the In<sub>0.75</sub>Ga<sub>0.25</sub>As<sub>0.8125</sub>P<sub>0.1875</sub>/indium phosphide interface grown on Si<sub>0.75</sub>Ge<sub>0.25</sub>(001) was studied in ML-HSE06+SOC (remark: this method failed a lab check), where its electron barrier from In<sub>0.75</sub>Ga<sub>0.25</sub>As<sub>0.8125</sub>P<sub>0.1875</sub> into InP equals 0.26 eV.
Within ML-hybrid DFT (HSE06), Ba<sub>7</sub>Li<sub>2</sub>BiC<sub>12</sub>F<sub>16</sub> (Cmmm) is found to have a predicted bandgap energy of 0.00 eV.
Within ML-r²SCAN+rVV10 with HSE06 band edges, indium(101) on top of sodium oxide (110) (antifluorite structure) is found to have a Schottky barrier height for electrons of 0.44 eV.
Within ML-r²SCAN+rVV10, zirconium monosulfide (001) (P4/nmm) on LaMg(111) (Pm-3m) (remark: this method failed a lab check) is found to have a work of interfacial separation of 1.37 J/m².